| compound | space group | case | functional | remark | result |
|---|---|---|---|---|---|
| In0.375Ga0.625As0.8125Sb0.1875/In0.25Al0.0625Ga0.6875As heterojunction, pseudomorphic on InP(001) | - | - | ML-HSE06+SOC | this method failed a lab check | electron barrier from the first layer into the second 0.1 eV |
| BaClF | P4/nmm | interstitial F | ML-r2SCAN with HSE06 band edges | further charges may be stable | transition level above valence band (0/-1) 2.1 eV |
| stack with a mixed oxide of radium (50%) and thulium (50%) between amorphous SiO2 and amorphous HfO2 | - | - | ML-r2SCAN | a learned potential made the glass; this method failed a lab check; the HfO2 is largely crystalline | threshold shift -0.70 V |
| KCr3O7 | C2/m, #12 | (001) surface | ML-RPBE | - | adsorption energy of H by RPBE -0.9 eV |
| Ti45Mn21Pt14 | I4/mmm, #139 | - | ML-r2SCAN | - | shear modulus 77 GPa |
| Ge3PdO8 | R-3m | - | ML-r2SCAN+U+rVV10 | without LO-TO splitting | highest zone-center phonon frequency 709 cm⁻¹ |
| Ba2Sr2O(O2)3 | P4/m | - | ML-r2SCAN+rVV10 | - | shear modulus 44 GPa |
| ReCu | P63/mmc, #194 | - | ML-r2SCAN | - | formation energy 0.2 eV per atom |
| Ag3In | I4/mmm | In and Ag on each other's sites, charge: 0 | ML-r2SCAN | - | energy to exchange two nearby atoms 0.3 eV |
| Sr2UP3 | Pmna, #53 | - | ML-HSE06 | - | estimated band gap 1.4 eV |
| LiGdHg10O4S8 | P1, #1 | (10-1) surface | ML-r2SCAN+rVV10 | - | surface energy 0.4 J/m² |
| BaLaY3Si3O13 | P-3, #147 | - | ML-r2SCAN | - | mean electron effective mass 8 electron masses |